Estimates, from a fitted model

Columns: ML-estimated band-gap energy [eV]; ML-estimated elastic modulus E [GPa]; ML-estimated volume per atom [Å³]
C4H19Cs19Hg6.99Cd0.01N4Se19 is 2.1 17.9 27
Ba0.25Sr0.75Si2 [Pnma] is 1.1 73 25
Li2SnPbS4 is 2.0 52 22
Tm3Mn5ClO9 is 3.8 131 13.3
Mn0.99Fe0.01F2 is 9.1 79 13.1
NaCeAl4Se8 is 2.5 46.8 25
O7P2Ce2 is 3.5 129 13.8
AgRhSe2 is 0.52 60 19.8
Pr3WS6F3 is 1.8 91 19.3
SrBa2B2O6 is 5.7 69 14.7
MnAs0.01P0.99Se3 is 2.4 44.0 24
Sn2SbS1.09Se0.91I3 is 1.6 25.1 33
Hf0.08Zr0.92Fe0.17Se2 is 0.40 67 24
P0.1W0.9S2 is 2.1 90 18.3
Li2Mn3S4O12 is 5.0 57 12.9
CuIn3As2S2 is 0.76 67 24